Estimates, from a fitted model

Columns: ML-estimated lattice parameter c [ångströms]; ML-estimated thermal conductivity [W/(cm K)]
Nd3TaGeSe7 (space group P63): 6.35, 0.0061
Cs2Pd3 (space group I-4m2): 9.31, 0.051
hexagonal Co0.969Ti3S5.99Se0.01 (space group P6322, No. 182): 10.92, 0.019
tetragonal Pt2Mg2La (space group P4/nmm, No. 129): 8.98, 0.26
MnSeTe (space group P-3m1): 6.56, 0.018
tetragonal Al2EuClO4 (space group P4/mmm, No. 123): 9.13, 0.060
tetragonal V5F6 (space group I41/a, No. 88): 6.90, 0.038
hexagonal Mn6HfGe6 (space group P6/mmm, No. 191): 7.89, 0.032
PrCo3B2 (space group P6/mmm): 3.200, 0.29
CrSi0.9Ge0.1Te3 (space group R-3): 21.96, 0.012
trigonal In1.6512Al0.0688B0.26S3 (space group P-3m1, No. 164): 9.90, 0.011
tetragonal Pt2Ni2TmC (space group I4/mmm, No. 139): 7.83, 0.13
tetragonal Lu0.6Ce0.4VO4 (space group I41/amd, No. 141): 6.13, 0.054
tetragonal Co2LaB2C (space group I4/mmm, No. 139): 10.10, 0.23
tetragonal PtTl2Cl4 (space group P4/mmm, No. 123): 4.667, 0.0068
tetragonal ZrSb3 (space group I4/mmm, No. 139): 9.86, 0.13
rhombohedral In7NdP3 (space group R-3c, No. 167): 14.42, 0.08
Sm5Si3Se13 (space group P63/m): 7.15, 0.009
rhombohedral Pt13Mg2Ca3 (space group R-3m, No. 166): 12.89, 0.29
tetragonal Zn3CaSiN4 (space group I41/a, No. 88): 9.14, 0.033
YAl3Gd4O12 (space group R32): 11.72, 0.032
trigonal W3Ba6Cl2O12 (space group P-3m1, No. 164): 8.74, 0.019
tetragonal RuSn4Sc (space group I4/mcm, No. 140): 9.47, 0.065
hexagonal Co9CaP5 (space group P63/mmc, No. 194): 4.939, 0.037
tetragonal Ba0.47K0.53Fe2As2 (space group I4/mmm, No. 139): 14.96, 0.025
hexagonal Nb2AsB0.58C0.42 (space group P63/mmc, No. 194): 11.40, 0.25
rhombohedral NiTmEr4Ge2 (space group R-3m, No. 166): 8.88, 0.024
hexagonal HoSe2Sn (space group P63/mmc, No. 194): 15.88, 0.12
BaSiH6 (space group R-3): 7.65, 0.027
BaHfTa2O8 (space group P-3m1): 11.56, 0.021
tetragonal CuNa2O2 (space group I4/mmm, No. 139): 8.95, 0.043
tetragonal Al3BaSi (space group I4mm, No. 107): 10.44, 0.22